Predictions of a model fitted to DFT for real and hypothetical materials:

Task: estimate the ML-r2SCAN result for a neutral Zn monovacancy in hexagonal SrGa₄Zn₆ (P6̄m2) (zinc-rich environment).
Answer: E_form 0.2 eV

Task: estimate the ML-r2SCAN result for a neutral Ni monovacancy in orthorhombic La₄NiAg₆Pd (Pmm2) (nickel-rich environment).
Answer: E_form 0.6 eV

Task: estimate the ML-r2SCAN+rVV10 result for a neutral Tl monovacancy in tetragonal CsTl₂Te₆Pd₁₂ (I4/mmm) (thallium-rich environment).
Answer: E_form 1.6 eV

Q: What does ML-r2SCAN give for a neutral O vacancy in Rh3La2O2 (C2/m) (O-rich)?
A: The E_form is 5.1 eV.

Q: What does ML-r2SCAN+rVV10 give for a neutral Te monovacancy in orthorhombic CsYBeTe₃ (Cmcm) (tellurium-rich environment)?
A: The E_form is 3.6 eV.

Q: What does ML-r2SCAN give for a neutral Y vacancy in Y4Si3Se (I4/mmm) (Y-rich)?
A: The E_form is 3.7 eV.

Q: What does ML-r2SCAN+rVV10 give for a neutral vanadium monovacancy in orthorhombic Ba₃V₂O (Pbam) (vanadium-rich environment)?
A: The E_form is 1.0 eV.

Task: estimate the ML-r2SCAN result for a neutral P vacancy in Hf3Al3P (Fd-3m) (P-rich).
Answer: E_form 3.2 eV

Task: estimate the ML-r2SCAN result for a neutral Al monovacancy in trigonal La₂AlSi₃ (P3̄m1) (aluminum-rich environment).
Answer: E_form 0.7 eV

Q: What does ML-r2SCAN+rVV10 give for a neutral S monovacancy in triclinic AlPSe₂S₂ (P1) (sulfur-rich environment)?
A: The E_form is 1.9 eV.

Task: estimate the ML-r2SCAN+rVV10 result for a neutral Cl monovacancy in triclinic SbI₅Cl₆ (P1̄) (chlorine-rich environment).
Answer: E_form 1.4 eV

Q: What does ML-r2SCAN give for a neutral Si monovacancy in zinc blende SnSi (silicon-rich environment)?
A: The E_form is 2.1 eV.